Rough figures, taken from calculations and perturbed at random

formula & space group & system & functional & remark & result \\
\hline
4H-SiC & P63mc & nearest-neighbour pair of P occupying one Si site and substitutional F on the C site & approximate HSE06 & - & neutral binding energy 1.79 eV \\
α-Al2O3 & - & C substituting for Al & approximate HSE06 & the host may rearrange around C_Al(-3) & thermodynamic -1/-3 level above the valence band 5.95 eV \\
wurtzite GaN & - & substitutional Be on the Ga sublattice diffusing with a Ga vacancy [-4] & approximate r2SCAN & The guest and the vacancy have formal charges of one sign, so they may repel, and be kept together only by the definition & migration barrier (within the (0 0 1) plane) 1.78 eV \\
diamond cubic Si & Fd-3m & substitutional Bi on the Si sublattice beside Au in place of one Si atom & approximate HSE06 & - & binding energy of the neutral pair 1.19 eV \\
monoclinic HfO2 & P21/c & Ba at a Hf site paired with substitutional Y on the Hf sublattice & approximate HSE06 & the host may rearrange around Ba_Hf–Y_Hf(+2); the host may rearrange around Ba_Hf(+1); a lower state of Ba_Hf(+1) may be missing; the host may rearrange around Y_Hf(+1) & binding energy for E_F pinned at the host's own trapped hole's level 0.26 eV \\
alpha-quartz SiO2 & P3221 & complex of Hf substituting for Si and an extra, interstitial H atom & approximate HSE06 & - & energy gain upon Hf_Si(0) + H_i(-1) → Hf_Si–H_i(-1) 0.83 eV \\
wurtzite AlN & P63mc & B on Al's site next to Hf on Al's site & approximate HSE06 & - & energy of the +2/+1 transition above the valence band top -0.1 eV \\
monoclinic ZrO2 & - & H at an interstitial site paired with the Ta_Zr substitutional defect at nearest-neighbour distance & approximate HSE06 & - & pair binding energy for a Fermi level at the host's own trapped hole's level 0.08 eV \\